formula	space group	system	method	remark	result
AuCoNiCu	F-43m	-	ML-r2SCAN meta-GGA	-	predicted electronic band gap 0.00 eV
LaGe2	P6/mmm	Ge migration by the interstitial mechanism, path: the easiest	ML-r2SCAN on a learned potential's paths	-	migration energy barrier 0.10 eV
rhodium in copper at 450 K	-	-	ML-r2SCAN meta-GGA	-	ΔG_seg (bulk → GB) -0.13 eV
TaWSi	Pnma	-	ML-r2SCAN meta-GGA	-	plasma frequency 4.13 eV
glassy (Al2O3)0.575(SrO)0.315(ZrO2)0.11	-	-	ML-r2SCAN+rVV10	a learned potential made the glass	formation energy per atom (E_form) -3.29 eV per atom
FeNi7Si8	P-1	Fe–Ni antisite pair, charge: 0	ML-r2SCAN meta-GGA	-	formation energy of a close antisite pair 0.11 eV
KHAl2Br8	P-3	-	ML-r2SCAN+U+rVV10	-	predicted electronic band gap 4.65 eV
KV2Br6	C2/m	-	ML-r2SCAN+U+rVV10	-	plasma frequency 0.40 eV
rhombohedral Bi2Te3(0001) covered by hexagonal Nb2GaC(0001)	-	-	ML-r2SCAN+rVV10	this method failed a lab check	separation work 2.32 J/m^2
full-Heusler Co2FeAl(110) covered by cubic InP(100)	-	-	ML-r2SCAN+rVV10	this method failed a lab check	separation work 2.68 J/m^2
D019 Ti3Al(0001) covered by CsCl-type PrMg(111)	-	-	ML-r2SCAN+rVV10	this method failed a lab check	separation work 2.40 J/m^2
amorphous Ga35As9Se56	-	-	ML-HSE06 hybrid DFT	a learned potential made the glass	predicted bandgap without tail states 2.45 eV
RhIrBi6	P1	-	ML-r2SCAN meta-GGA	without LO-TO splitting	highest-frequency Γ mode without LO–TO splitting 180 cm⁻¹
GaPtTe	P2_13	-	ML-r2SCAN meta-GGA	-	shear modulus 35.8 GPa
glassy (SiO2)0.395(ZnO)0.305(In2O3)0.13(HfO2)0.169	-	-	ML-r2SCAN+rVV10	a learned potential made the glass	elastic modulus (E) 94 GPa
Sr8LaBi3I3Cl	P-3m1	-	ML-r2SCAN+rVV10	-	predicted electronic band gap 0.00 eV